These calculated values have been blurred a little, so none is exact

compound	system	functional	remark	complex binding energy for S_O (q = 0) + Cuᵢ (q = +1) → (S_O–Cuᵢ) (q = +1) (energy cost of separating the pair) [eV]
baddeleyite-type hafnium oxide	defect pair of a S-on-O substitution and the Cu interstitial	approximate HSE06	a level of S_O–Cu_i may be missing	0.73